Estimates, from a fitted model

Columns: ML-estimated volume per atom V₀ [Å³]; ML-estimated thermal conductivity [W/m·K]; ML-estimated Debye temperature [K]
Bi5BrO10 16.62 0.88 206
Nb0.05Ta0.95ClF8 15.58 1.05 165
Rb2Ta4O11 14.75 2.25 351
Cs3GdV2S8 30.3 0.84 175
Ni5Ge2N3 10.57 20.4 383
Ba4In4Fe9P2O28 13.12 2.97 406
Cmcm Yb2Zn5Sn 20.0 18.6 243
YbV6S8 16.37 3.57 382